Neural-network predictions for materials that may not exist (not simulated directly):

Task: estimate the ML-r²SCAN result for Zr6AgGe in R-3.
Answer: sunlight absorbed by an opaque piece 37.3 %

Q: What does ML-r²SCAN give for hexagonal MgNi6Si4 in P-6m2?
A: The sunlight absorbed by an opaque piece is 43.8 %.

Q: What does ML-r2SCAN+rVV10 give for Y3TiSb4 in Cmmm?
A: The sunlight absorbed by an opaque piece is 57.1 %.

Task: estimate the ML-r²SCAN result for tetragonal SrCoC3 in I4mm.
Answer: sunlight absorbed by an opaque piece 57.9 %

Q: What does ML-r²SCAN give for tetragonal HfZrIr in P4/mmm?
A: The sunlight absorbed by an opaque piece is 42.3 %.

Q: What does ML-r²SCAN give for trigonal YZn4Re3Pt16 in P3m1?
A: The sunlight absorbed by an opaque piece is 35.3 %.

Q: What does ML-r²SCAN give for rhombohedral Ca3NiPd6Pt2 in R-3m?
A: The sunlight absorbed by an opaque piece is 36.4 %.

Q: What does ML-r²SCAN give for orthorhombic SmCu4Si in Cmmm?
A: The sunlight absorbed by an opaque piece is 34.2 %.

Task: estimate the ML-r²SCAN result for rhombohedral La4ScAl2ZnAu6 in R3.
Answer: sunlight absorbed by an opaque piece 40.8 %

Q: What does ML-r²SCAN give for cubic ZrNi4Al in F-43m?
A: The sunlight absorbed by an opaque piece is 39.9 %.

Task: estimate the ML-r²SCAN result for orthorhombic Sc4TiAl in Cmmm.
Answer: sunlight absorbed by an opaque piece 43.8 %

Q: What does ML-r²SCAN give for tetragonal Sr2Cu4Zn3Al in P-4m2?
A: The sunlight absorbed by an opaque piece is 23.5 %.

Task: estimate the ML-r²SCAN result for orthorhombic Y3Sc2Ir2NiGa in Amm2.
Answer: sunlight absorbed by an opaque piece 42.0 %

Q: What does ML-r²SCAN give for tetragonal SrLi9Mg2Al8Cu4Ag18 in P4mm?
A: The sunlight absorbed by an opaque piece is 22.4 %.

Task: estimate the ML-r²SCAN result for rhombohedral Au2AsTe in R-3m.
Answer: sunlight absorbed by an opaque piece 18.7 %

Q: What does ML-r2SCAN+U+rVV10 give for tetragonal Ca2MnSe3Br in P4/nmm?
A: The sunlight absorbed by an opaque piece is 76.6 %.